Learned estimates of DFT results for possibly hypothetical materials:

Task: estimate the ML-r2SCAN with HSE06 band edges result for ZrGe on AlGaAs2(001) (remark: this method failed a lab check).
Answer: electron barrier 0.83 eV

Task: estimate the ML-r2SCAN with HSE06 band edges result for HfGe on InAs(001) (remark: this method failed a lab check).
Answer: electron barrier -0.41 eV

Q: What does ML-r2SCAN with HSE06 band edges give for BeTe(001) contacted by VB (remark: this method failed a lab check)?
A: The electron barrier is 1.94 eV.

Q: What does ML-r2SCAN with HSE06 band edges give for InAlAs2(001) contacted by Ni3Sb (remark: this method failed a lab check)?
A: The electron barrier is 0.58 eV.

Q: What does ML-r2SCAN with HSE06 band edges give for Ge(111) contacted by Ti3SiC2 (remark: this method failed a lab check)?
A: The electron barrier is 0.52 eV.

Q: What does ML-r2SCAN with HSE06 band edges give for AlAs(001) contacted by TiRu (remark: this method failed a lab check)?
A: The electron barrier is 0.86 eV.

Task: estimate the ML-r2SCAN with HSE06 band edges result for CoSi on 4H-SiC(000-1) (remark: this method failed a lab check).
Answer: electron barrier 1.31 eV

Q: What does ML-r2SCAN with HSE06 band edges give for AlAs(110) contacted by ScZn (remark: this method failed a lab check)?
A: The electron barrier is 0.55 eV.